# ML-estimated resistivity of CaAl9Cu2: 20.7 μΩ cm
DyB2C (room temperature) — ML-estimated resistivity: 36.3 microhm-centimetres